ML estimates for known or invented materials:

[ML-r²SCAN+rVV10 with HSE06 band edges] ordered CdTe₀.₈₇₅Se₀.₁₂₅ (F4̄3m), H in an interstitial position, in the growth environment that most promotes this defect (remark: further charges may be stable): energy of defect formation with the Fermi level at the gap centre = 1.70 eV
[ML-r²SCAN+rVV10] Ru(0001) on ReO3(110) (rhenium trioxide structure) (remark: this method failed a lab check): work of separation (WoS) = 1.47 J/m²
[ML-r²SCAN with HSE06 band edges] CHf₂N₄ (P3̄m1), Cu in an interstitial position, in the growth environment that most promotes this defect (remark: further charges may be stable): energy of defect formation with the Fermi level at the gap centre = 2.78 eV
[ML-r²SCAN+rVV10] bilayer Sb4S3Se3 (remark: this method failed a lab check): interlayer separation energy = 0.306 J/m²
[ML-r²SCAN+rVV10 with HSE06 band edges] Ac₂Mg₃Se₆ (R3), Se-on-Mg antisite defect (remark: further charges may be stable): (+/0) donor level above the valence band = 0.71 eV
[ML-r²SCAN+rVV10] glassy SiGeOxNy (Si:Ge = 77:23, O:N = 81:19) (remark: a learned potential made the glass): elastic modulus = 86 GPa
[ML-r²SCAN] Al₇BBaO₁₉Sr₆ (C2) (remark: without LO-TO splitting): highest optical phonon frequency at Γ = 1017 cm⁻¹
[ML-r²SCAN] Al₂N₇P₃(101) surface (P4̄2₁m): ionization potential = 5.98 eV